Surrogate-model predictions

According to ML-predicted HSE06, a nearest-neighbor pair of a missing Zr atom and a Ca_Hf substitution in HfZrO4 (space group Pc) (an ordered alloy) (remark: shallow levels aren't counted) has a (0/-2) level measured from the valence band maximum of 1.41 eV. According to surrogate HSE06, vacancy-assisted I on O sites (with V_O) carrying total charge +3 in HfSiO4 (zircon-type) has a rate-limiting migration barrier of 3.39 eV. According to ML-estimated HSE06, Pt occupying one Si site directly beside Au on the Si sublattice in diamond cubic Si (space group Fd-3m) (remark: shallow levels aren't counted) has a thermodynamic charge transition level (-1/-2) from the valence band of 1.04 eV. According to surrogate HSE06, Nb on C moving with a neighbouring V_C carrying total charge +2 in SiC (space group P63mc) (4H) has a rate-limiting migration barrier of 5.86 eV.